# Properties predicted by machine learning

formula, method, remark, electron barrier from the first layer into the second [eV]
"interface of HgCdS (62.5% Hg) with MgS, pseudomorphic on GaSb(001)", ML-HSE06+SOC, this method failed a lab check, 1.72
"interface of In₀.₅₆₂₅Al₀.₄₃₇₅As₀.₅Sb₀.₅ with Zn₀.₆₂₅Mg₀.₃₇₅Se₀.₅₆₂₅Te₀.₄₃₇₅, pseudomorphic on AlSb(001)", ML-HSE06+SOC, this method failed a lab check, 0.34
Ge/Zn0.5625Cd0.4375S on AlP(001), ML-HSE06+SOC, this method failed a lab check, -0.20
"interface of In₀.₅Al₀.₁₂₅Ga₀.₃₇₅As₀.₆₈₇₅P₀.₃₁₂₅ with SiGe (84.375% Ge), pseudomorphic on InP(001)", ML-HSE06+SOC, this method failed a lab check, -0.07
"interface of InGaSb (31.25% In) with InAlP (68.75% In), pseudomorphic on InP(001)", ML-HSE06+SOC, this method failed a lab check, 0.06
In0.1875Al0.0625Ga0.75As/Al0.3125Ga0.6875P0.6875Sb0.3125 on GaAs(001), ML-HSE06+SOC, this method failed a lab check, 0.38
Al0.625Ga0.375As0.4375Sb0.5625/Al0.625Ga0.375As0.75Sb0.25 on GaP(001), ML-HSE06+SOC, this method failed a lab check, 0.07
"interface of CdMgSe (62.5% Cd) with InP, pseudomorphic on Al₀.₄₃₇₅Ga₀.₅₆₂₅As(001)", ML-HSE06+SOC, this method failed a lab check, 0.06
GaAs0.8125P0.1875/GaP0.75Sb0.25 on GaAs(001), ML-HSE06+SOC, this method failed a lab check, 0.15
"interface of InP with Cd₀.₉₃₇₅Mg₀.₀₆₂₅Se₀.₈₁₂₅Te₀.₁₈₇₅, pseudomorphic on InP(001)", ML-HSE06+SOC, this method failed a lab check, -0.17
Si0.6875Ge0.3125/Si0.9375Sn0.0625 on Si0.75Ge0.25(001), ML-HSE06+SOC, this method failed a lab check, -0.12
"interface of AlGaN (18.75% Al) with AlSb, pseudomorphic on GaN(101̄0)", ML-HSE06+SOC, this method failed a lab check, -0.27
"interface of ZnCdSe (37.5% Zn) with AlSb, pseudomorphic on GaSb(001)", ML-HSE06+SOC, this method failed a lab check, 1.12
"interface of HgMgTe (62.5% Hg) with CdS₀.₁₈₇₅Se₀.₁₂₅Te₀.₆₈₇₅, pseudomorphic on CdTe(110)", ML-HSE06+SOC, this method failed a lab check, 0.01
"interface of InAs with In₀.₅Ga₀.₅As₀.₈₇₅Sb₀.₁₂₅, pseudomorphic on AlAs₀.₁₂₅Sb₀.₈₇₅(110)", ML-HSE06+SOC, this method failed a lab check, -0.04
"interface of AlGaSb (25% Al) with Ge, pseudomorphic on In₀.₈₇₅Al₀.₁₂₅As(001)", ML-HSE06+SOC, this method failed a lab check, -0.90